A H interstitial defect in tetragonal BaGe2P2 (P42mc, No. 105) (defect formation energy minimized over growth conditions) was studied in ML-r2SCAN with HSE06 band edges (remark: further charges may be stable), where its charge-state +1 formation energy (EF at the VB maximum) equals 0.73 eV.
Within ML-r2SCAN+rVV10 with HSE06 band edges, interstitial H in Cd4TeSeS2 (I-42m) (in the growth that favours it most) (remark: further charges may be stable) is found to have a charge-state +1 formation energy (EF at the VB maximum) of 0.44 eV.
Within ML-r2SCAN with HSE06 band edges, F on Se's site in CaIn2Se4 (Fddd) (in the growth that favours it most) (remark: further charges may be stable) is found to have a charge-state +1 formation energy (EF at the VB maximum) of 0.12 eV.
Interstitial Mg in MgBeTe2 (P-4m2) (in the growth that favours it most) was studied in ML-r2SCAN+rVV10 with HSE06 band edges (remark: further charges may be stable), where its charge-state +1 formation energy (EF at the VB maximum) equals 1.14 eV.
A Fe-on-Ba substitution in cubic BaMgGe (P213, No. 198) (defect formation energy minimized over growth conditions) was studied in ML-r2SCAN with HSE06 band edges (remark: further charges may be stable), where its charge-state +1 formation energy (EF at the VB maximum) equals 2.37 eV.
F on S's site in Ca3ZnAu2S6 (P-3) (in the growth that favours it most) was studied in ML-r2SCAN+rVV10 with HSE06 band edges (remark: further charges may be stable), where its charge-state +1 formation energy (EF at the VB maximum) equals 0.52 eV.
A Co-on-Mg substitution in orthorhombic MgHg2Se3 (Imm2, No. 44) (defect formation energy minimized over growth conditions) was studied in ML-r2SCAN+rVV10 with HSE06 band edges (remark: further charges may be stable), where its charge-state +1 formation energy (EF at the VB maximum) equals 0.09 eV.
Within ML-r2SCAN with HSE06 band edges, a F-site vacancy in tetragonal Cd2Ir3NF10 (P4/mmm, No. 123) (defect formation energy minimized over growth conditions) (remark: further charges may be stable) is found to have a charge-state +1 formation energy (EF at the VB maximum) of 1.00 eV.
Within ML-r2SCAN with HSE06 band edges, a Ti-on-Nb substitution in orthorhombic LuNbO4 (Pnc2, No. 30) (defect formation energy minimized over growth conditions) (remark: further charges may be stable) is found to have a charge-state +1 formation energy (EF at the VB maximum) of 0.26 eV.
A Nb-on-Zr substitution in triclinic Hf7ZrO16 (P-1, No. 2) (defect formation energy minimized over growth conditions) was studied in ML-r2SCAN with HSE06 band edges (remark: further charges may be stable), where its charge-state +1 formation energy (EF at the VB maximum) equals -2.80 eV.
A C-on-O substitution in monoclinic Mg2Ge3O8 (C2/m, No. 12) (defect formation energy minimized over growth conditions) was studied in ML-r2SCAN with HSE06 band edges (remark: further charges may be stable), where its charge-state +1 formation energy (EF at the VB maximum) equals 2.70 eV.
Within ML-r2SCAN with HSE06 band edges, a Dy-site vacancy in orthorhombic Dy2HgSe4 (Pnma, No. 62) (defect formation energy minimized over growth conditions) (remark: further charges may be stable) is found to have a charge-state +1 formation energy (EF at the VB maximum) of 1.88 eV.